Predictions of a model fitted to DFT for possibly hypothetical materials

Within ML-r2SCAN, Cs2 F4 Ni1 (space group #139) is found to have a static permittivity of 6.17.

Hg1 O4 W1 (space group #88) was studied in ML-r2SCANh, where its static permittivity equals 15.2.

Within ML-r2SCAN, with HSE06's ε∞, Mn2 O8 Si3 (space group #186) is found to have a static permittivity of 9.3.

Au1 F1 (space group #225) was studied in ML-r2SCANh, where its static permittivity equals 7.8.

K4Cd4Si4Te9O3F4 (space group P-4m2) was studied in ML-r2SCAN, where its static permittivity equals 9.5.

C2H7N3S (space group P21/c) was studied in ML-HSEsol, where its static permittivity equals 4.36.

Within ML-r2SCAN, B5O2NS4 (space group C2/m) is found to have a static permittivity of 4.94.

Within ML-PBE0, ScRh2AlO6 (space group Pna21) is found to have a static permittivity of 12.4.

Bi2 O5 Si1 (space group #15) was studied in ML-r2SCAN, where its static permittivity equals 35.6.

Within ML-r2SCAN, Sr2V2Te7 (space group Cc) is found to have a static permittivity of 22.5.

Within ML-HSE06, Ca1 Mg14 O16 Zn1 (space group #123) is found to have a static permittivity of 12.1.

Within ML-r2SCAN+U and HSE06, Cr1 F6 Fr1 Zn1 (space group #74) is found to have a static permittivity of 7.4.